Machine-learning estimates, not calculations

Si2N2O, Cr interstitial, q = 0, orthorhombic / surrogate HSE06 / migration barrier 0.41 eV
BAs, Mo on the B site paired with a B vacancy [-1], zinc-blende / surrogate HSE06 / migration barrier 3.73 eV
SiC, vacancy-mediated In_C (V_C partner) carrying total charge -1, 3C / ML-r2SCAN / kinetic barrier to long-range diffusion 5.84 eV
germanium, Y_Ge + V_Ge complex [-2] / ML-estimated HSE06 / hopping barrier for long-range diffusion 2.03 eV
GaSb (F-43m), Li substituting Ga and migrating via a Ga vacancy, q = -3, zinc-blende / ML-estimated HSE06 / migration barrier 1.71 eV
Al2O3 (R-3c), +5 state of Nb interstitial, corundum / ML-predicted r2SCAN / energy barrier for diffusion (excluding formation) 4.58 eV
CaF2 (Fm-3m), interstitial Au atom in charge state -1, fluorite-type / estimated r2SCAN / migration barrier 1.06 eV
YF3, Sn interstitial carrying total charge +4, orthorhombic / ML-HSE06 / migration energy 2.04 eV
BN, vacancy-assisted Li on B sites (with V_B) with charge -5, zinc-blende / ML-HSE06 / kinetic barrier to long-range diffusion 3.27 eV
AlN (P63mc), Cr atom at an interstitial site with charge +1, wurtzite / surrogate r2SCAN / diffusion barrier 2.13 eV
ZrN (Fm-3m), Nb(Zr) diffusing via V(Zr), rock-salt / surrogate r2SCAN / migration barrier 4.47 eV
TiSi2 (Fddd), niobium hopping via vacancies, C54, on Si's site, paired with a vacancy of Si / ML-predicted r2SCAN / activation energy for migration 1.79 eV
garnet Y3Al5O12, substitutional As on the O sublattice diffusing with a O vacancy in charge state -1 / surrogate HSE06 / energy barrier for diffusion (excluding formation) 3.79 eV
Co (P63/mmc), vacancy-mediated Sr diffusion, hcp, on Co's site, paired with a vacancy of Co / surrogate r2SCAN / activation energy for migration 1.58 eV
ZnTe, +3 state of interstitial In, zinc-blende / ML-estimated r2SCAN / energy barrier for diffusion (excluding formation) 1.21 eV
GeO2 (P42/mnm), Cu_Ge + V_Ge complex [-6], rutile / ML-r2SCAN / migration energy 2.24 eV
diamond, W on the C site paired with a C vacancy in the +1 charge state / surrogate r2SCAN / activation energy for migration 8.24 eV
Si (Fd-3m), +2 state of interstitially diffusing Cr, diamond-cubic / ML-estimated r2SCAN / migration energy 0.92 eV
SiO2, interstitial Ga atom with charge -1, α-quartz / ML-predicted r2SCAN / migration barrier 0.76 eV
litharge-type SnO, interstitial Mn, q = 0 / estimated r2SCAN / long-range migration barrier 0.53 eV
HfO2, As interstitial in the +5 charge state, monoclinic / surrogate r2SCAN / energy barrier for diffusion (excluding formation) 2.86 eV
Ga2O3, Ar in interstitial configuration carrying total charge +2, β-phase / ML-predicted r2SCAN / migration energy 0.87 eV
InP, Zr on interstitial sites [+1], zinc-blende / surrogate r2SCAN / rate-limiting migration barrier 1.63 eV
BeO (P63mc), Mo on Be moving with a neighbouring V_Be with charge -2, wurtzite / ML-estimated r2SCAN / migration barrier 3.03 eV
zinc-blende GaP, +2 state of Be in interstitial configuration / ML-predicted r2SCAN / migration enthalpy 0.73 eV
Si3N4 (P63/m), Pt in interstitial configuration with charge +2, β-phase / ML-r2SCAN / migration barrier 0.61 eV
fcc Au, Fe on Au moving with a neighbouring V_Au / ML-predicted r2SCAN / migration enthalpy 0.42 eV
HfZrO4 (Pc), Fe on interstitial sites carrying total charge 0, ordered ferroelectric / ML-estimated r2SCAN / diffusion barrier 1.52 eV
NiSi (Pnma), Ti substituting Si and migrating via a Si vacancy, orthorhombic / ML-estimated r2SCAN / migration enthalpy 1.68 eV
LaAlO3, interstitial N, q = -3, rhombohedral / estimated r2SCAN / rate-limiting migration barrier 1.66 eV
WSe2 (P63/mmc), Pt_int carrying total charge +2, bulk 2H / ML-estimated r2SCAN / migration enthalpy 1.3 eV
ZrO2 (P21/c), Co_int in charge state +3, monoclinic / surrogate r2SCAN / rate-limiting migration barrier 3.51 eV